formula; symmetry; method; bulk modulus [GPa]
Mg20TeSe3O16; C2/m; ML-r²SCAN; 126
SnZnRb2Se4; Fddd; ML-r²SCAN; 16